Estimated by a model fitted to DFT

Task: estimate the ML-estimated r2SCAN+rVV10 result for tetragonal tantalum arsenide (103)/cubic YZn (100).
Answer: separation work 2.79 J m-2

Q: What does ML-estimated r2SCAN+rVV10 give for I4/mmm Pt2Si(100) on I-42d CaGeN2(001) (remark: this method failed a lab check: work of separation)?
A: The separation work is 2.35 J m-2.

Q: What does ML-estimated r2SCAN+rVV10 give for orthorhombic ZrPtGe (001)/benitoite-type BaTiSi3O9 (0001) (remark: this method failed a lab check: work of separation)?
A: The separation work is 2.16 J m-2.

Q: What does ML-estimated r2SCAN+rVV10 give for L12 NbRh3 (100)/trigonal samarium oxysulfide (01-11) (remark: this method failed a lab check: work of separation)?
A: The separation work is 2.11 J m-2.

Q: What does ML-estimated r2SCAN+rVV10 give for Pnma Ca3AsN(110) on Fm-3m CaF2(111)?
A: The separation work is 0.5 J m-2.

Task: estimate the ML-estimated r2SCAN+rVV10 result for orthorhombic YGe (010)/hexagonal molybdenum monocarbide (10-10).
Answer: separation work 2.99 J m-2

Q: What does ML-estimated r2SCAN+rVV10 give for hexagonal tantalum disilicide (10-10)/hexagonal ruthenium (10-11)?
A: The separation work is 5.02 J m-2.

Q: What does ML-estimated r2SCAN+rVV10 give for tetragonal Hf3Ge2 (110)/antiperovskite Sr3BiN (110) (remark: this method failed a lab check: work of separation)?
A: The separation work is 1.38 J m-2.